* BaTlIO6 (P312): ML-r2SCAN meta-GGA hole mass 7.3 m_e
* C5H5CuAtN3O2 (P2_1/c): ML-r2SCAN+rVV10 hole mass 4.4 m_e
* Y3Zn4 (Immm): ML-r2SCAN meta-GGA shear modulus 34.1 GPa
* BAsO3Se(1 1 0) surface (P-1): ML-r2SCAN+rVV10 ionization energy 6.44 eV
* Ca (Pm-3n), dilute Al solute: ML-r2SCAN meta-GGA heat of solution from its element -0.11 eV
* Fm-3m Al(110) on Aem2 Bi2TeO5(100): ML-r2SCAN+rVV10 (remark: this method failed a lab check) work of separation 1.15 J/m²
* Ga2Si2O5(OH)4 (Cc): ML-HSE06 hybrid DFT predicted band gap 6.16 eV
* SrZr0.25Ti0.75O3/PbTiO3 on BaTiO3(001): an ML model of a dielectric-dependent hybrid+SOC (remark: this method failed a lab check) electron barrier from the first layer into the second -0.17 eV